The following values are all machine-learning estimates of the named functional's results, rather than calculations or measurements. Some random noise has been added.

The short answer is that the surrogate HSE06 hybrid DFT trap binding energy (last interstitial only, all species neutral, positive if trapped) for the dopant-decorated vacancy Zn2V in Si after capturing Ni at an interstitial site is 2.27 eV.
Note on a Nb atom occupying a B lattice site complexed with a Cl atom occupying a N lattice site in zinc-blende boron nitride: association energy for neutral pair from neutral constituents (isolated defects minus complex) with surrogate HSE06 hybrid DFT is -0.3 eV.
The short answer is that the surrogate r²SCAN+rVV10 relaxed interfacial work of separation for the Mg (0001)/TiB (210) (FeB structure) interface with C at a coverage of 0.89 ML (remark: this method has passed no lab check, and failed one on pairs that react) is 2.0 J/m².
The value we adopt for the surrogate r2SCAN meta-GGA solute segregation energy (energy with the dopant at its preferred interface site less that with it in the semiconductor) of Pd on Si (111) with interstitial Hf at the interface (remark: an idealized interface) is -2.34 eV.
Q: What is the surrogate r2SCAN meta-GGA segregation energy (dopant energy at the best interface site minus that inside the semiconductor) for S on a host lattice site at the interface that Si (100) forms with PtGe (remark: an idealized interface)? A: -2.0 eV.
For an interstitial Cu atom in the interfacial region of YZn/Si (110) (remark: an idealized interface), surrogate r2SCAN meta-GGA gives the dopant segregation energy as -1.6 eV.
With surrogate r2SCAN meta-GGA, the segregation energy for interstitial H located at the Si (110)/Sb (arsenic type) boundary (remark: an idealized interface) is -1.0 eV.
